- SiC(110) (F-43m)/hexagonal Si3N4(0001) junction: ML-r2SCAN+rVV10 shortest distance across the interface 1.72 angstrom
- Ti3Zn (space group P63/mmc): ML-r²SCAN bulk modulus (K) 115 GPa